{"formula": "Sr₃Ga₂HfO₈", "sg": "P3̄m1", "xc": "ML-DFT-r2SCAN", "splitting of the top two valence bands [eV]": 0.001}
{"formula": "C₄N₄S₃", "sg": "Pbcn", "xc": "ML-r²SCAN+rVV10", "splitting of the top two valence bands [eV]": 0.000}
{"formula": "NaPrSiO4", "sg": "P4/nmm", "xc": "ML-DFT-r2SCAN", "splitting of the top two valence bands [eV]": 0.001}
{"formula": "S₆H₁₆ClF", "sg": "P31c", "xc": "ML-r²SCAN+rVV10", "splitting of the top two valence bands [eV]": 0.001}
{"formula": "KP₂", "sg": "P2₁/c", "xc": "ML-DFT-r2SCAN", "splitting of the top two valence bands [eV]": 0.262}
{"formula": "SrTa2N4", "sg": "Cc", "xc": "ML-DFT-r2SCAN", "splitting of the top two valence bands [eV]": 0.049}
{"formula": "Mg(XeBr₂)₂(AsBr₆)₂", "sg": "Pbam", "xc": "ML-r²SCAN+rVV10", "splitting of the top two valence bands [eV]": 0.002}
{"formula": "Rb₈Zn₂Cd₂SiGe₅", "sg": "P1̄", "xc": "ML-DFT-r2SCAN", "splitting of the top two valence bands [eV]": 0.133}
{"formula": "BaCu₂GeS₄", "sg": "Pmn2₁", "xc": "ML-DFT-r2SCAN", "splitting of the top two valence bands [eV]": 0.007}
{"formula": "CsBaTaO₄", "sg": "I4mm", "xc": "ML-DFT-r2SCAN", "splitting of the top two valence bands [eV]": 0.018}
{"formula": "CuAl₂Te₂Se₂", "sg": "Cccm", "xc": "ML-r²SCAN+rVV10", "splitting of the top two valence bands [eV]": 0.032}
{"formula": "Zr₃W₂N₈", "sg": "Cmce", "xc": "ML-DFT-r2SCAN", "splitting of the top two valence bands [eV]": 0.123}
{"formula": "Tl₂AgIrCl₆", "sg": "Fm3̄m", "xc": "ML-r²SCAN+rVV10", "splitting of the top two valence bands [eV]": 0.000}
{"formula": "ErTl2O4Cl", "sg": "P4/mmm", "xc": "ML-DFT-r2SCAN", "splitting of the top two valence bands [eV]": 0.168}
{"formula": "As₂S", "sg": "I2₁3", "xc": "ML-r²SCAN+rVV10", "splitting of the top two valence bands [eV]": 0.016}
{"formula": "K3GaTe3", "sg": "C2/m", "xc": "ML-r²SCAN+rVV10", "splitting of the top two valence bands [eV]": 0.014}
{"formula": "BaTmCdCuSe4", "sg": "Amm2", "xc": "ML-r²SCAN+rVV10", "splitting of the top two valence bands [eV]": 0.075}
{"formula": "Na₃Sb₂P₄S₃", "sg": "P1", "xc": "ML-r²SCAN+rVV10", "splitting of the top two valence bands [eV]": 0.337}
{"formula": "RbNa₂(NH₂)₃", "sg": "Cmcm", "xc": "ML-r²SCAN+rVV10", "splitting of the top two valence bands [eV]": 0.008}
{"formula": "Na₂LiPaSe₄", "sg": "P2/m", "xc": "ML-DFT-r2SCAN", "splitting of the top two valence bands [eV]": 0.140}
{"formula": "Mg₄Te₃S", "sg": "Pmn2₁", "xc": "ML-DFT-r2SCAN", "splitting of the top two valence bands [eV]": 0.003}
{"formula": "Rb₂NaInH₆", "sg": "Fm3̄m", "xc": "ML-DFT-r2SCAN", "splitting of the top two valence bands [eV]": 0.870}
{"formula": "Ag2MgSnTeS3", "sg": "Cm", "xc": "ML-r²SCAN+rVV10", "splitting of the top two valence bands [eV]": 0.150}
{"formula": "indium oxybromide", "sg": "Pmmn", "xc": "ML-r²SCAN+rVV10", "splitting of the top two valence bands [eV]": 0.008}
{"formula": "SnO(SO4)", "sg": "C2/c", "xc": "ML-DFT-r2SCAN", "splitting of the top two valence bands [eV]": 0.093}
{"formula": "Rb₂ZrTl₃Cd₃Br₁₅", "sg": "Cmce", "xc": "ML-r²SCAN+rVV10", "splitting of the top two valence bands [eV]": 0.004}
{"formula": "LiInP₂Se₆", "sg": "C2", "xc": "ML-r²SCAN+rVV10", "splitting of the top two valence bands [eV]": 0.154}
{"formula": "Na₂Rh₂PbO₆", "sg": "C2/m", "xc": "ML-DFT-r2SCAN", "splitting of the top two valence bands [eV]": 0.044}
{"formula": "Ba₃Sc₂SnO₈", "sg": "P3̄m1", "xc": "ML-DFT-r2SCAN", "splitting of the top two valence bands [eV]": 0.005}
{"formula": "SrCdHf2N4", "sg": "Cmcm", "xc": "ML-DFT-r2SCAN", "splitting of the top two valence bands [eV]": 0.005}
{"formula": "C₁₃H₁₂AlF₃Br₂", "sg": "P1̄", "xc": "ML-r²SCAN+rVV10", "splitting of the top two valence bands [eV]": 0.085}
{"formula": "MgZn₂Cu₂SiTe₂Se₄", "sg": "P2₁/c", "xc": "ML-r²SCAN+rVV10", "splitting of the top two valence bands [eV]": 0.008}